# Learned estimates of DFT results

We ran ML-r2SCAN+rVV10 on WTe2 in R3m, no. 160 and found that its largest phonon frequency in the Brillouin zone is 245 cm-1.
When Sr2Ag5Al5 in Pmmm, no. 47 is calculated with ML-DFT-r2SCAN, the interband part of Im ε(ω) at a photon energy of 0.5 eV is 51.
When Mn at the Nb position (MnNb) in Sr2GaNbO6 in Fm-3m, no. 225 (growth conditions most conducive to defect formation) is calculated with ML-r2SCAN with HSE06 band edges (remark: further charges may be stable), the E_f(q = +1, E_F = E_VBM) is -0.19 eV.
We ran ML-DFT-r2SCAN on NbIrCuAl in F-43m and found that its volume is 14.6 Å3/atom.